# A fitted model's guesses for possibly hypothetical materials

We ran ML-r2SCAN on tetragonal LaRu₂Si₂C [P4/mmm] and found that its resistivity times mean free path along best axis is 14 ×10⁻¹⁶ Ω m².
When monoclinic La₃Mg₃C₂N₄ [Cm] is calculated with ML-r2SCAN, the resistivity times mean free path along best axis is 27 ×10⁻¹⁶ Ω m².
We ran ML-r2SCAN on Dy5Cd [Cmmm] and found that its resistivity times mean free path along best axis is 18 ×10⁻¹⁶ Ω m².
When monoclinic K₄Sr₂Hf₂In₂Sb₅ [Cm] is calculated with ML-r2SCAN, the resistivity times mean free path along best axis is 47 ×10⁻¹⁶ Ω m².
When tetragonal BaSrMnCu₂P₂O₂ [I4mm] is calculated with ML-r2SCAN, the resistivity times mean free path along best axis is 21 ×10⁻¹⁶ Ω m².
We ran ML-r2SCAN on monoclinic TaTi₃CrTe₆S₅ [C2] and found that its resistivity times mean free path along best axis is 39 ×10⁻¹⁶ Ω m².
When tetragonal ZnCoBi₂P₆Rh [I4̄] is calculated with ML-r2SCAN, the resistivity times mean free path along best axis is 67 ×10⁻¹⁶ Ω m².
When orthorhombic Pt-Cu-In compound Pt₃Cu₂In [Cmmm] is calculated with ML-r2SCAN, the resistivity times mean free path along best axis is 10 ×10⁻¹⁶ Ω m².
When orthorhombic La₃HfN₄ (lanthanum hafnium nitride) [Pmn2₁] is calculated with ML-r2SCAN, the resistivity times mean free path along best axis is 56 ×10⁻¹⁶ Ω m².
When SrLa5Tl7Pb5Au6 [Cmmm] is calculated with ML-r2SCAN, the resistivity times mean free path along best axis is 18 ×10⁻¹⁶ Ω m².
We ran ML-r2SCAN on VMn4P2 [P42/mnm] and found that its resistivity times mean free path along best axis is 19 ×10⁻¹⁶ Ω m².
When orthorhombic Te₃S₄ [Cmmm] is calculated with ML-r2SCAN, the resistivity times mean free path along best axis is 13 ×10⁻¹⁶ Ω m².